ML estimates.

With ML-r²SCAN+rVV10 with HSE06 band edges, we obtain for the point defect Ag_In in AgInTeS (Cc, #9) (growth conditions giving the lowest defect formation energy) (remark: further charges may be stable) a defect formation energy at mid-gap of 1.22 eV. Calculations on the point defect V_Te in Ag2B2Te3S (C2, #5) (growth conditions giving the lowest defect formation energy) with ML-r²SCAN with HSE06 band edges (remark: further charges may be stable) yield a defect formation energy at mid-gap of 2.21 eV. Calculations on the point defect F_O in KLi3SiO4 (I4/m, #87) (growth conditions giving the lowest defect formation energy) with ML-r²SCAN with HSE06 band edges (remark: further charges may be stable) yield a defect formation energy at mid-gap of 0.66 eV. Calculations on Ga on S's site in PdS (P42/m) (in the growth that favours it most) with ML-r²SCAN with HSE06 band edges (remark: further charges may be stable) yield a defect formation energy at mid-gap of 1.23 eV. Calculations on the point defect In_Si in CdSiN2 (Pna2_1, #33) with an ML model of the study of a defect (r²SCAN, against HSE06's band edges) (remark: further charges may be stable) yield a mid-gap defect formation energy in the most favourable chemical-potential limit of 3.08 eV. With ML-r²SCAN with HSE06 band edges, we obtain for the point defect Zr_Dy in Dy2O3 (C2/m, #12) (growth conditions giving the lowest defect formation energy) (remark: further charges may be stable) a defect formation energy at mid-gap of -1.20 eV. With ML-r²SCAN with HSE06 band edges, we obtain for the point defect V_Sc in ScCrS3 (P6_322, #182) (growth conditions giving the lowest defect formation energy) (remark: further charges may be stable) a defect formation energy at mid-gap of 1.54 eV. With ML-r²SCAN with HSE06 band edges, we obtain for the point defect F_S in AgAlP2S6 (Fdd2, #43) (growth conditions giving the lowest defect formation energy) (remark: further charges may be stable) a defect formation energy at mid-gap of 1.41 eV. With ML-r²SCAN+rVV10 with HSE06 band edges, we obtain for the point defect Ni_Mg in MgZnSe2 (Cm, #8) (growth conditions giving the lowest defect formation energy) (remark: further charges may be stable) a defect formation energy at mid-gap of 0.60 eV. With ML-r²SCAN with HSE06 band edges, we obtain for the point defect v_S in NaTiVS4 (Cm, #8) (growth conditions giving the lowest defect formation energy) (remark: further charges may be stable) a defect formation energy at mid-gap of 0.63 eV. With ML-r²SCAN+rVV10 with HSE06 band edges, we obtain for the point defect Cd_Al in InAlSb2 (R3m, #160) (growth conditions giving the lowest defect formation energy) (remark: further charges may be stable) a defect formation energy at mid-gap of -0.10 eV. Calculations on the point defect V_Mg in zinc blende MgTe (growth conditions giving the lowest defect formation energy) with ML-r²SCAN+rVV10 with HSE06 band edges (remark: further charges may be stable) yield a defect formation energy at mid-gap of 1.36 eV. With ML-r²SCAN with HSE06 band edges, we obtain for the point defect Sb_O in RbZn2(HPO4)(PO4) (P-1, #2) (growth conditions giving the lowest defect formation energy) (remark: further charges may be stable) a defect formation energy at mid-gap of 3.91 eV. Calculations on the point defect Al_Si in orthorhombic Bi2SiO5 (Cmc2_1, #36) (growth conditions giving the lowest defect formation energy) with ML-r²SCAN with HSE06 band edges (remark: further charges may be stable) yield a defect formation energy at mid-gap of -0.24 eV. Calculations on Sb on Sn's site in Ca5Sn2As6 (Pbam) (in the growth that favours it most) with ML-r²SCAN+rVV10 with HSE06 band edges (remark: further charges may be stable) yield a defect formation energy at mid-gap of 0.74 eV. Calculations on the point defect Cr_Zn in HgZnSe2 (Pna2_1, #33) (growth conditions giving the lowest defect formation energy) with ML-r²SCAN+rVV10 with HSE06 band edges (remark: further charges may be stable) yield a defect formation energy at mid-gap of 0.96 eV. With ML-r²SCAN with HSE06 band edges, we obtain for the point defect V_Tm in AgTmSe2 (P-3m1, #164) (growth conditions giving the lowest defect formation energy) (remark: further charges may be stable) a defect formation energy at mid-gap of 0.09 eV. With an ML model of the study of a defect (r²SCAN+rVV10, against HSE06's band edges), we obtain for the point defect Br_i in PbS (Fm-3m, #225) (remark: further charges may be stable) a mid-gap defect formation energy in the most favourable chemical-potential limit of 2.59 eV. Calculations on Nb on Al's site in GaAl3As4 (P-43m) (in the growth that favours it most) with ML-r²SCAN with HSE06 band edges (remark: further charges may be stable) yield a defect formation energy at mid-gap of 2.36 eV. With ML-r²SCAN+rVV10 with HSE06 band edges, we obtain for Tl on Li's site in Li2TlAlTe4 (I-4) (in the growth that favours it most) (remark: further charges may be stable) a defect formation energy at mid-gap of 0.59 eV. With ML-r²SCAN with HSE06 band edges, we obtain for the point defect Pd_Zn in NaZnP (P4/nmm, #129) (growth conditions giving the lowest defect formation energy) (remark: further charges may be stable) a defect formation energy at mid-gap of 0.87 eV. With ML-r²SCAN with HSE06 band edges, we obtain for the point defect Mg_O in Mg6NbO8 (Pmma, #51) (growth conditions giving the lowest defect formation energy) (remark: further charges may be stable) a defect formation energy at mid-gap of 4.14 eV.